Estimates, from a fitted model

Each compound, then its ML-estimated fundamental band gap [eV]
rubidium dysprosium silver selenide (RbDy2Ag3Se5), 1.73
Ru2Ba6SN6, 0.50
Cs4Hg0.9Fe0.1Se4HO0.5, 1.52
Sm2Tl2GeS6, 2.34
Rb2Ti0.8Si0.2Cu2S4, 2.09
rhombohedral potassium dysprosium selenide (KDySe2) (R-3m, #166), 3.10
Ba2Mn5N8, 0.70
Cs3SmP2S8, 3.20
calcium niobium tin nitride (Ca7NbSn2N9), 2.35
Sc3BSO9, 5.93
C5H3AgCl3S, 2.97
cadmium iron sulfide (Cd0.9Fe0.1S), 2.36
KNa2Fe0.9Al0.1O3, 2.69
Ga1.72Sb0.28Se0.15, 0.73
MnAg2GeS4, 2.35
ScIS, 2.66
cesium mercury zinc selenide (Cs2Hg0.2Zn0.8Se2), 2.98
tin lead fluoride (Sn0.4Pb0.6F4), 4.25
orthorhombic CuBiS1.5Te0.5 (Pnma, #62), 0.62
Y0.01Gd0.99MoO4Cl, 3.38
Fe0.2Ni0.8O, 3.43
CsI0.02Cl0.98, 7.94
potassium silver lead bromide (K0.15Ag0.85Pb2Br5), 2.81
magnesium rhodium selenide (MgRh2Se4), 1.09
cubic Cs2AgBi0.88Sb0.12Br6 (Fm-3m, #225), 2.13
rhombohedral CuAsHO4 (R-3, #148), 3.21
cesium rubidium chloride (Cs0.75Rb0.25Cl), 7.96
cesium rubidium erbium sulfide (Cs0.01Rb0.99ErS2), 3.93
NaP3(SeO6)2, 4.98
Mg2Al2Se0.75S2O2.25, 4.44
Sm4Sn(SO)4, 2.26
Li2Te0.7W1.3O7, 3.76